Calculated results with some random noise added

approximate HSE06 run on theta-Al2O3, vacancy on the O site beside Ga substituting for Al finished: binding energy for Ga_Al(0) + v_O(0) → Ga_Al–v_O(0) = 1.49 eV
approximate HSE06 run on 4H-SiC, P_Si substitutional defect as a nearest neighbour of F on the C sublattice finished: transition level above valence band (+3/+2) = -0.04 eV
approximate HSE06 run on baddeleyite-type HfO2, Lu on the Hf site next to a F interstitial (remark: the host may rearrange around Lu_Hf–F_i(-1); Lu_Hf–F_i can rearrange into a lower defect) finished: ε(-1/-2) − E_V = 2.13 eV
approximate HSE06 run on bixbyite In2O3, single Sn atom replacing In in the first coordination shell of C at a site normally held by O (remark: C_O–Sn_In(+7) has rearranged away from the named sites; C_O–Sn_In(+7) may not be converged; C_O–Sn_In(+5) may not be converged) finished: energy of the +7/+5 transition above the valence band top = 0.89 eV
approximate HSE06 run on HfZrO4 (space group Pc), migration of interstitial C, ordered ferroelectric, charge -2 finished: energy barrier for diffusion (excluding formation) (along [1 0 0]) = 1.44 eV